BaGd₂Si₂S₈ [Cc], barium antisite on the silicon site (BaSi) | ML-DD-RSH-CAM (remark: further charges may be stable) | (0/−) thermodynamic transition level above the valence band edge: 1.56 eV
CaSc₂S₄ [Pnma], gallium at the calcium position (GaCa) | ML-HSE06 (remark: further charges may be stable) | (0/−) thermodynamic transition level above the valence band edge: 1.32 eV
Be2SnSiAs4 [I-4], Ni on Sn's site | ML-r2SCAN with HSE06 band edges (remark: further charges may be stable) | (0/−) thermodynamic transition level above the valence band edge: 0.36 eV
Cu₂MgSiSe₃S [Cm], aluminum at the silicon position (AlSi) | ML-HSE06 (remark: further charges may be stable) | (0/−) thermodynamic transition level above the valence band edge: 0.09 eV
CuAl₃As₂Se₂ [P4̄m2], magnesium at the aluminum position (MgAl) | ML-HSE06 (remark: further charges may be stable) | (0/−) thermodynamic transition level above the valence band edge: 0.11 eV
magnesium orthotellurate (Mg₃TeO₆) [R3̄], nitrogen at the tellurium position (NTe) | ML-DD-RSH-CAM (remark: further charges may be stable) | (0/−) thermodynamic transition level above the valence band edge: 3.51 eV
Ba₃NF₃ [P2₁/m], antimony at the nitrogen position (SbN) | ML-HSE06 (remark: further charges may be stable) | (0/−) thermodynamic transition level above the valence band edge: 2.06 eV
Sr2In2O5 [Ima2], Fe on Sr's site | ML-DD-RSH-CAM (remark: further charges may be stable) | (0/−) thermodynamic transition level above the valence band edge: 3.81 eV
germanium disulphide (GeS₂) [I4̄2d], phosphorus at the sulfur position (PS) | ML-HSE06 (remark: further charges may be stable) | (0/−) thermodynamic transition level above the valence band edge: 1.90 eV
MgSiAsP [P2221], As vacancy | ML-DD-RSH-CAM (remark: further charges may be stable) | (0/−) thermodynamic transition level above the valence band edge: 1.24 eV
Ag(NH₃)CN [Pbcm], nitrogen antisite on the hydrogen site (NH) | ML-HSE06 (remark: further charges may be stable) | (0/−) thermodynamic transition level above the valence band edge: 2.89 eV
BaNbSbO₆ [P3̄1c], antimony vacancy defect (VSb) | ML-HSE06 (remark: further charges may be stable) | (0/−) thermodynamic transition level above the valence band edge: 2.27 eV
AgCd₂InSb₄ [Pc], indium antisite on the cadmium site (InCd) | ML-HSE06 (remark: further charges may be stable) | (0/−) thermodynamic transition level above the valence band edge: 0.48 eV
Ba₂BiAlS₅ [Cmc2₁], nitrogen at the sulfur position (NS) | ML-DD-RSH-CAM (remark: further charges may be stable) | (0/−) thermodynamic transition level above the valence band edge: 0.86 eV
barium aluminum borate difluoride (BaAl(BO₃)F₂) [P6̄2c], oxygen vacancy defect (VO) | ML-r2SCAN with HSE06 band edges (remark: further charges may be stable) | (0/−) thermodynamic transition level above the valence band edge: 7.61 eV
RbLi₂BO₃ [Pmmn], rubidium vacancy defect (VRb) | ML-DD-RSH-CAM (remark: further charges may be stable) | (0/−) thermodynamic transition level above the valence band edge: 2.19 eV
cubic perovskite potassium calcium trifluoride, native fluorine interstitial (Fᵢ) | ML-DD-RSH-CAM (remark: further charges may be stable) | (0/−) thermodynamic transition level above the valence band edge: 4.38 eV
NdOF [P4/nmm], F vacancy | ML-DD-RSH-CAM (remark: further charges may be stable; 4f levels left out) | (0/−) thermodynamic transition level above the valence band edge: 6.52 eV
Ca₂PtSnO₆ [P2₁/c], lithium at the calcium position (LiCa) | ML-HSE06 (remark: further charges may be stable) | (0/−) thermodynamic transition level above the valence band edge: 0.31 eV
ordered Mg₀.₄Cd₀.₂Zn₀.₄Te [I4̄m2], aluminum at the magnesium position (AlMg) | ML-HSE06 (remark: further charges may be stable) | (0/−) thermodynamic transition level above the valence band edge: 2.35 eV
BaSr2O3 [Fddd], interstitial O | ML-HSE06 (remark: further charges may be stable) | (0/−) thermodynamic transition level above the valence band edge: 2.42 eV
Ca₂Th₂Si₃₁C₄ [I2₁3], calcium vacancy defect (VCa) | ML-r2SCAN with HSE06 band edges (remark: further charges may be stable) | (0/−) thermodynamic transition level above the valence band edge: 0.09 eV
ordered Cd₀.₂Zn₀.₈Te₀.₈Se₀.₂ [Imm2], arsenic at the selenium position (AsSe) | ML-r2SCAN+rVV10 with HSE06 band edges (remark: further charges may be stable) | (0/−) thermodynamic transition level above the valence band edge: 0.21 eV
cation-ordered rock-salt trilithium niobate, chlorine at the oxygen position (ClO) | ML-HSE06 (remark: further charges may be stable) | (0/−) thermodynamic transition level above the valence band edge: 4.78 eV
Mg₃In₂Ag₂Te₆Se [P1̄], cobalt at the indium position (CoIn) | ML-HSE06 (remark: further charges may be stable) | (0/−) thermodynamic transition level above the valence band edge: 0.16 eV
zinc(II) sulfide (ZnS) [R3m], zinc antisite on the sulfur site (ZnS) | ML-r2SCAN with HSE06 band edges (remark: further charges may be stable) | (0/−) thermodynamic transition level above the valence band edge: 2.88 eV
ordered GeTe₀.₈Se₀.₂ [Imm2], tellurium vacancy defect (VTe) | ML-r2SCAN+rVV10 with HSE06 band edges (remark: further charges may be stable) | (0/−) thermodynamic transition level above the valence band edge: 0.00 eV
copper scandium oxide (CuScO₂) [P6₃/mmc], scandium antisite on the copper site (ScCu) | ML-HSE06 (remark: further charges may be stable) | (0/−) thermodynamic transition level above the valence band edge: 2.92 eV
SrZr(PO₄)₂ [P1̄], tantalum at the zirconium position (TaZr) | ML-HSE06 (remark: further charges may be stable) | (0/−) thermodynamic transition level above the valence band edge: 5.39 eV
In₂TaF₅ [C2/c], native tantalum interstitial (Taᵢ) | ML-HSE06 (remark: further charges may be stable) | (0/−) thermodynamic transition level above the valence band edge: 1.52 eV
gallium orthoniobate (GaNbO₄) [C2/m], iron at the niobium position (FeNb) | ML-r2SCAN with HSE06 band edges (remark: further charges may be stable) | (0/−) thermodynamic transition level above the valence band edge: 2.05 eV
stannous sulfide (SnS) [Pnma], aluminum at the tin position (AlSn) | ML-HSE06 (remark: further charges may be stable) | (0/−) thermodynamic transition level above the valence band edge: 0.85 eV